A fitted model's guesses for real and hypothetical materials (not calculations).

Calculations on amorphous La55Zr28Sr13Mg4 oxide with ML-DFT-r2SCAN (remark: a learned potential made the glass) yield a zero-frequency dielectric constant of 23.4. With ML-DFT-r2SCAN, we obtain for a-Al0.51Ti0.34Si0.15O1.102N0.429 (remark: a learned potential made the glass) a zero-frequency dielectric constant of 14.0.